ML-HSE06 + spin-orbit coupling predicts that the In0.625Ga0.375As0.875Sb0.125/Zn0.1875Cd0.8125S0.4375Te0.5625 interface on In0.81Al0.19As(001) (remark: this method failed a lab check) has a CBM of Zn0.1875Cd0.8125S0.4375Te0.5625 relative to In0.625Ga0.375As0.875Sb0.125 of 0.54 eV.
ML-HSE06 + spin-orbit coupling gives the AlP0.75As0.25/In0.5Al0.5As0.8125P0.1875 interface on GaAs(001) (remark: this method failed a lab check) a CBM of In0.5Al0.5As0.8125P0.1875 relative to AlAs0.25P0.75 of 0.41 eV.
ML-HSE06 + spin-orbit coupling gives the InAs/AlP0.3125As0.6875 interface on GaAs0.75P0.25(001) (remark: this method failed a lab check) a CBM of AlAs0.6875P0.3125 relative to InAs of 0.58 eV.
ML-HSE06 + spin-orbit coupling gives the Ga0.375Al0.625N/Zn0.9375Mg0.0625O interface on GaN(0001) (remark: this method failed a lab check) a CBM of Mg0.0625Zn0.9375O relative to Al0.625Ga0.375N of -1.06 eV.
ML-HSE06 + spin-orbit coupling gives the Si0.375Ge0.5625Sn0.0625/Si interface on GaAs(001) (remark: this method failed a lab check) a CBM of Si relative to Si0.375Ge0.5625Sn0.0625 of -0.62 eV.
ML-HSE06 + spin-orbit coupling gives the In0.5Ga0.5As0.0625Sb0.9375/InAs interface on In0.4375Al0.5625Sb(001) (remark: this method failed a lab check) a CBM of InAs relative to In0.5Ga0.5As0.0625Sb0.9375 of -0.62 eV.
ML-HSE06 + spin-orbit coupling predicts that In0.8125Al0.1875P/In0.3125Al0.6875As on GaAs(001) (remark: this method failed a lab check) has a CBM of In0.3125Al0.6875As relative to In0.8125Al0.1875P of 0.12 eV.
ML-HSE06 + spin-orbit coupling gives the AlSb0.9375As0.0625/AlSb interface on GaSb(001) (remark: this method failed a lab check) a CBM of AlSb relative to AlAs0.0625Sb0.9375 of 0.01 eV.
ML-HSE06 + spin-orbit coupling predicts that the Al0.6875Ga0.3125As0.125P0.875/CdS interface on Al0.4375Ga0.5625P(001) (remark: this method failed a lab check) has a CBM of CdS relative to Al0.6875Ga0.3125As0.125P0.875 of -0.64 eV.
ML-HSE06 + spin-orbit coupling gives the In0.6875Al0.3125As0.875P0.125/In0.4375Al0.25Ga0.3125As0.4375Sb0.5625 interface on InP(001) (remark: this method failed a lab check) a CBM of In0.4375Al0.25Ga0.3125As0.4375Sb0.5625 relative to In0.6875Al0.3125As0.875P0.125 of 0.29 eV.
ML-HSE06 + spin-orbit coupling gives the Al0.8125In0.1875N/Ga0.6875Al0.3125N interface on GaN(0001) (remark: this method failed a lab check) a CBM of Al0.3125Ga0.6875N relative to In0.1875Al0.8125N of 0.04 eV.
ML-HSE06 + spin-orbit coupling predicts that AlSb/InP on GaSb(001) (remark: this method failed a lab check) has a CBM of InP relative to AlSb of -0.97 eV.
ML-HSE06 + spin-orbit coupling predicts that the Al0.3125In0.6875As/Cd0.8125Hg0.1875Se interface on InP(001) (remark: this method failed a lab check) has a CBM of Hg0.1875Cd0.8125Se relative to In0.6875Al0.3125As of -0.52 eV.
ML-HSE06 + spin-orbit coupling gives ZnS0.625Se0.125Te0.25/Si0.09375Ge0.90625 on ZnSe(001) (remark: this method failed a lab check) a CBM of Si0.09375Ge0.90625 relative to ZnS0.625Se0.125Te0.25 of -0.12 eV.
ML-HSE06 + spin-orbit coupling predicts that the In0.625Al0.0625Ga0.3125As/In0.9375Ga0.0625As0.5P0.5 interface on InP(001) (remark: this method failed a lab check) has a CBM of In0.9375Ga0.0625As0.5P0.5 relative to In0.625Al0.0625Ga0.3125As of 0.08 eV.
ML-HSE06 + spin-orbit coupling gives the In0.125Ga0.875As0.125P0.875/Al0.9375In0.0625As interface on GaAs(001) (remark: this method failed a lab check) a CBM of In0.0625Al0.9375As relative to In0.125Ga0.875As0.125P0.875 of -0.06 eV.
ML-HSE06 + spin-orbit coupling gives the Cd0.6875Zn0.3125Se/GaSb0.125As0.875 interface on InP(001) (remark: this method failed a lab check) a CBM of GaAs0.875Sb0.125 relative to Zn0.3125Cd0.6875Se of 0.09 eV.
ML-HSE06 + spin-orbit coupling predicts that the In0.1875Al0.0625Ga0.75As0.4375P0.5625/Ge0.90625Si0.09375 interface on Zn0.0625Hg0.9375S(001) (remark: this method failed a lab check) has a CBM of Si0.09375Ge0.90625 relative to In0.1875Al0.0625Ga0.75As0.4375P0.5625 of -0.25 eV.
ML-HSE06 + spin-orbit coupling predicts that the InSb0.5P0.5/Ga0.5In0.5As interface on InP(001) (remark: this method failed a lab check) has a CBM of In0.5Ga0.5As relative to InP0.5Sb0.5 of -0.35 eV.
ML-HSE06 + spin-orbit coupling gives the In0.75Ga0.25As0.3125P0.6875/InP interface on GaSb(110) (remark: this method failed a lab check) a CBM of InP relative to In0.75Ga0.25As0.3125P0.6875 of 0.16 eV.
ML-HSE06 + spin-orbit coupling gives Al0.3125Ga0.6875As/GaAs0.75P0.25 on GaAs(001) (remark: this method failed a lab check) a CBM of GaAs0.75P0.25 relative to Al0.3125Ga0.6875As of -0.10 eV.
ML-HSE06 + spin-orbit coupling predicts that the Ga0.375In0.625As/Zn0.25Cd0.125Mg0.625Se interface on InP(001) (remark: this method failed a lab check) has a CBM of Zn0.25Cd0.125Mg0.625Se relative to In0.625Ga0.375As of 0.85 eV.
ML-HSE06 + spin-orbit coupling gives the Ga0.5625In0.4375As/GaP interface on Al0.8125Ga0.1875P(001) (remark: this method failed a lab check) a CBM of GaP relative to In0.4375Ga0.5625As of 0.46 eV.
ML-HSE06 + spin-orbit coupling predicts that ZnS0.25Te0.75/In0.9375Al0.0625P on GaAs0.3125Sb0.6875(001) (remark: this method failed a lab check) has a CBM of In0.9375Al0.0625P relative to ZnS0.25Te0.75 of -0.63 eV.